Surrogate-model predictions

* wurtzite ZnO (P63mc), Re on Zn's site next to S on O's site: ML-estimated HSE06 (remark: shallow levels aren't counted) transition level ε(+2/+1) measured from the VBM 1.92 eV
* zinc-blende indium monophosphide, defect pair of Ag on the In site and S on the P site: estimated HSE06 (remark: shallow levels aren't counted) transition level ε(0/-1) measured from the VBM 0.27 eV
* anatase TiO2 (I41/amd), F on O's site next to interstitial Ni: surrogate HSE06 (remark: shallow levels aren't counted) transition level ε(+3/+2) measured from the VBM 2.27 eV
* beta-trisilicon tetranitride (#176), defect pair of Br on the N site and C on the Si site: surrogate HSE06 (remark: shallow levels aren't counted) transition level ε(-2/-3) measured from the VBM 5.03 eV
* monoclinic hafnium(IV) oxide (#14), defect pair of In on the Hf site and Li on the Hf site: ML-estimated HSE06 (remark: shallow levels aren't counted) transition level ε(-1/-2) measured from the VBM 1.41 eV
* HfZrO4 (Pc), As on Hf's site next to Mg on Hf's site, an ordered alloy: surrogate HSE06 (remark: shallow levels aren't counted) transition level ε(-3/-5) measured from the VBM 5.06 eV
* cubic Y2O3 (Ia-3), Mo on Y's site next to interstitial Cl: ML-HSE06 (remark: shallow levels aren't counted) transition level ε(0/-1) measured from the VBM 4.24 eV
* wurtzite aluminium nitride, defect pair of Si on the Al site and an interstitial Fe atom: ML-predicted HSE06 (remark: shallow levels aren't counted) transition level ε(+1/-1) measured from the VBM 5.02 eV
* 4H-carborundum, defect pair of Bi on the Si site and an interstitial vanadium atom: surrogate HSE06 (remark: shallow levels aren't counted) transition level ε(+2/+1) measured from the VBM 1.51 eV
* α-tin(II) oxide, defect pair of B on the Sn site and Zr on the Sn site: surrogate HSE06 (remark: shallow levels aren't counted) transition level ε(0/-1) measured from the VBM 0.43 eV
* alpha-aluminum(III) oxide, defect pair of P on the O site and Ti on the Al site: ML-HSE06 (remark: shallow levels aren't counted) transition level ε(-1/-2) measured from the VBM 6.95 eV
* C (Fd-3m), Ga on C's site next to S on C's site: surrogate HSE06 (remark: shallow levels aren't counted) transition level ε(+1/0) measured from the VBM 3.92 eV
* monoclinic zirconium(IV) oxide (#14), defect pair of Cu on the Zr site and an interstitial Cu atom: estimated HSE06 (remark: shallow levels aren't counted) transition level ε(0/-1) measured from the VBM 2.67 eV
* diamond cubic elemental silicon (#227), defect pair of a substitutional N dopant and interstitial Si: ML-HSE06 (remark: shallow levels aren't counted) transition level ε(+1/-1) measured from the VBM 0.66 eV
* monoclinic gallium sesquioxide, defect pair of P on the O site and Sn on the Ga site: ML-predicted HSE06 (remark: shallow levels aren't counted) transition level ε(+2/0) measured from the VBM 2.08 eV
* diamond-cubic germanium, defect pair of a substitutional Au dopant and an interstitial O atom: ML-HSE06 (remark: shallow levels aren't counted) transition level ε(0/-1) measured from the VBM 0.23 eV
* low quartz (silicon(IV) oxide), defect pair of F on the O site and an interstitial Li atom: estimated HSE06 (remark: shallow levels aren't counted) transition level ε(0/-2) measured from the VBM 7.66 eV
* bixbyite diindium trioxide, defect pair of N on the O site and Y on the In site: surrogate HSE06 (remark: shallow levels aren't counted) transition level ε(0/-1) measured from the VBM 2.04 eV
* antiferrodistortive strontium titanium trioxide, defect pair of an interstitial C atom and an interstitial N atom: ML-estimated HSE06 (remark: shallow levels aren't counted) transition level ε(+1/0) measured from the VBM 2.58 eV
* rhombohedral LaAlO3 (R-3c), Ba on Al's site next to Ca on La's site: estimated HSE06 (remark: shallow levels aren't counted) transition level ε(0/-1) measured from the VBM 1.32 eV
* zinc-blende cadmium(II) telluride (#216), defect pair of Ga on the Cd site and Ti on the Cd site: ML-HSE06 (remark: shallow levels aren't counted) transition level ε(+2/+1) measured from the VBM 0.57 eV
* cubic scandium sesquioxide, defect pair of Mg on the Sc site and Nb on the Sc site: surrogate HSE06 (remark: shallow levels aren't counted) transition level ε(+2/+1) measured from the VBM 0.24 eV
* hexagonal germanium(IV) oxide, defect pair of S on the O site and Y on the Ge site: estimated HSE06 (remark: shallow levels aren't counted) transition level ε(+3/+1) measured from the VBM 1.51 eV
* MgO (Fm-3m), vacancy of Mg next to a vacancy of Mg: ML-estimated HSE06 (remark: shallow levels aren't counted) transition level ε(-2/-3) measured from the VBM 2.05 eV
* indium gallium zinc oxide (#10), defect pair of P on the Zn site and interstitial O, alloy in an ordered configuration: ML-HSE06 (remark: shallow levels aren't counted) transition level ε(+3/+1) measured from the VBM 1.3 eV
* zinc-blende Si₀.₅Ge₀.₅ (#216), defect pair of P on the Si site and an interstitial K atom, alloy in an ordered configuration: ML-predicted HSE06 (remark: shallow levels aren't counted) transition level ε(+2/0) measured from the VBM 0.84 eV
* rutile tin(IV) oxide, defect pair of Ge on the Sn site and Ni on the Sn site: ML-HSE06 (remark: shallow levels aren't counted) transition level ε(-1/-2) measured from the VBM 1.92 eV
* HfSiO4 (I41/amd), C on Hf's site next to Mg on Si's site: estimated HSE06 (remark: shallow levels aren't counted) transition level ε(-1/-2) measured from the VBM 1.95 eV
* boron nitride (#216), defect pair of Hf on the B site and Li on the B site: surrogate HSE06 (remark: shallow levels aren't counted) transition level ε(0/-1) measured from the VBM 1.35 eV
* sinoite (disilicon dinitride oxide), defect pair of Nb on the Si site and Sr on the Si site: estimated HSE06 (remark: shallow levels aren't counted) transition level ε(0/-1) measured from the VBM 2.02 eV